Learned estimates of DFT results for possibly hypothetical materials

formula  method  remark  electron barrier [eV]
Pbam Ru5Si3 (110)/Pmc21 AlGaN2 (100) [wurtzite (11-20)] contact  ML-r2SCAN+rVV10 with HSE06 band edges  this method failed a lab check  2.00